Values estimated by a neural network for possibly hypothetical materials

ML-r2SCAN gives the (001) surface of LaLi (space group Cmcm) a work function of 2.95 eV. ML-PBEsol gives Zr30Zn5CBi18 (10-13) (space group P-31m, No. 162) a work function of 3.84 eV.